Estimates from a network trained on simulations for real and hypothetical materials

monoclinic HfF4·3H2O (space group #14) / ML-r2SCAN+rVV10, without spin-orbit coupling, over all directions / me*: 6.3 m_e
monoclinic Cd(O2)Br2 (space group #12) / ML-r2SCAN+rVV10 / me*: 5.8 m_e
triclinic C24H22O12P4Rb2 (space group #2) / ML-r2SCAN+rVV10 / me*: 6.7 m_e
monoclinic SnBr2 (space group #15) / ML-r2SCAN / me*: 0.48 m_e
RbSn6P4SeS20 (space group P-1) / ML-r2SCAN+rVV10 / me*: 3.1 m_e
monoclinic Zr2TeS3 (space group #12) / ML-r2SCAN+rVV10 / me*: 0.58 m_e
monoclinic NaMoF4 (space group #14) / ML-r2SCAN+U / me*: 1.03 m_e
tetragonal K2HgO2 (space group #139) / ML-HSE06 with spin-orbit coupling where it matters, over all directions / me*: 1.05 m_e
monoclinic Na2LaBiS4 (space group #10) / ML-r2SCAN+rVV10 / me*: 0.45 m_e
orthorhombic CsInO2 (space group #61), carriers: electrons / ML-HSE06 with spin-orbit coupling where it matters, over all directions / me*: 0.36 m_e
monoclinic Nd2CaMnO6 (space group #12) / ML-r2SCAN+U / me*: 2.56 m_e
orthorhombic BaP10 (space group #36) / ML-r2SCAN / me*: 1.10 m_e
LaAcCr2O8 (space group I-4m2) / ML-r2SCAN+U / me*: 4.4 m_e
monoclinic NaYH24C26N2O14 (space group #5) / ML-r2SCAN+rVV10 / me*: 9.4 m_e
Gd3Ge2H2BrO9 (space group Pnma) / ML-r2SCAN / me*: 0.77 m_e
monoclinic Li(O2)2F (space group #12) / ML-r2SCAN+rVV10 / me*: 4.5 m_e